Surrogate-model predictions

We ran surrogate r2SCAN+rVV10 on AuSn(10$\bar{1}$0) grown on Ni(111) and found that its work of separation is 2.47 J/m2. We ran surrogate r2SCAN+rVV10 on Al3Sc(111) on NiSi2(110) (fluorite structure) (remark: this method has passed no lab check, and failed one on pairs that react) and found that its work of separation is 2.38 J/m2. We ran surrogate r2SCAN+rVV10 on NiGe(001) grown on Cr(100) and found that its work of separation is 3.29 J/m2. When Pm-3n Nb3Ge(111) on Fm-3m Co(110) is calculated with surrogate r2SCAN+rVV10, the work of separation is 4.44 J/m2. We ran surrogate r2SCAN+rVV10 on CuAl$_{2}$(101) grown on Pt$_{2}$Ge(11$\bar{2}$1) and found that its work of separation is 3.24 J/m2. We ran surrogate r2SCAN+rVV10 on NiSi(001) grown on 4H SiC(11$\bar{2}$0) (remark: this method failed a lab check: work of separation) and found that its work of separation is 2.88 J/m2. When Fm-3m NbC(100) on Cmcm TiSi2(021) is calculated with surrogate r2SCAN+rVV10, the work of separation is 1.73 J/m2. We ran surrogate r2SCAN+rVV10 on TaB$_{2}$(10$\bar{1}$2) grown on ZrS$_{3}$(001) (remark: this method failed a lab check: work of separation) and found that its work of separation is 2.1 J/m2.